Rough figures, taken from calculations and perturbed at random

With approximate HSE06, we obtain for Hf_Y bound to a nearest-neighbour Y vacancy [-2] in Y2O3 (bixbyite) a migration barrier (in all three dimensions) of 3.01 eV.
With approximate r2SCAN, we obtain for Ga_Ti–V_Ti pair with charge -5 in TiO2 (rutile) (remark: The guest and the vacancy have formal charges of one sign, so they may repel, and be kept together only by the definition) an activation energy for migration (within the (0 0 1) plane) of 1.71 eV.
With approximate HSE06, we obtain for migration of interstitial F in ZrSiO4 (space group I41/amd) (zircon-type, charge +1) (remark: At the highest saddle the closed shell isn't the lowest electronic state) a migration energy (along [0 1 0]) of 2.02 eV.
Calculations on diffusing H interstitials in charge state -1 in Al2O3 (space group R-3c) (corundum) with approximate r2SCAN yield a long-range migration barrier (in all three dimensions) of 2.16 eV.
With approximate HSE, we obtain for migration of the vanadium interstitial in HfO$_2$ (space group P2$_1$/c) (monoclinic, charge state +2, unpaired electrons: 3) a migration barrier (along [1 0 1]) of 2.79 eV.
With approximate r2SCAN, we obtain for interstitial He diffusion in Mo (space group Im-3m) (bcc) a hopping barrier for long-range diffusion (in all three dimensions) of 0.42 eV.
Calculations on the -2 state of the Sn_C–V_C complex in C (space group Fd-3m) (diamond-cubic) with approximate r2SCAN (remark: r2SCAN's barrier changed by -0.90 eV from the smaller supercell to the larger, so it may not be converged in the cell's size) yield a migration barrier (in all three dimensions) of 9.77 eV.
Calculations on Co(i) in the +3 charge state in Y3Al5O12 (space group Ia-3d) (garnet, unpaired electrons: 4) with approximate HSE06 yield a migration barrier (in all three dimensions) of 0.94 eV.